Formula; Theory; Remark; Hole barrier from the first layer into the second [eV]
BiGaO3/BiSc0.25In0.75O3 heterojunction, coherently strained to (001)-oriented BiSc0.25In0.75O3; an ML model of a dielectric-dependent hybrid+SOC; this method failed a lab check; 0.10